Estimated by a model fitted to DFT

| Formula | Symmetry | System | Functional | Remark | Result |
|---|---|---|---|---|---|
| 4H-SiC | - | O at a site normally held by Si directly beside substitutional Te on the C site | ML-HSE06 | shallow levels aren't counted | -1/-2 level relative to the VBM 3.11 eV |
| anatase TiO2 | I41/amd | single Li atom replacing Ti with substitutional C on the O site as its nearest neighbour | ML-predicted HSE06 | shallow levels aren't counted | energy of the +3/+1 transition above the valence band top 2.94 eV |
| polar orthorhombic HfO2 | - | interstitial Fe next to interstitial O | ML-estimated HSE06 | shallow levels aren't counted | transition level above valence band (+3/+2) 1.51 eV |
| zinc-blende GaAs | F-43m | Co interstitial paired with interstitial H | ML-estimated HSE06 | - | binding energy (positive if they attract) (between neutral defects) 1.75 eV |